Estimated by a model fitted to DFT

At the surrogate r²SCAN+rVV10 level, cubic Nb3Pt(100) on top of AlB2-type YSi2(10-11) shows a work of separation of 3.57 J/m2.
According to surrogate r²SCAN+rVV10, tetragonal NbP(001) on top of cubic PtSn2(111) has a work of separation of 2.73 J/m2.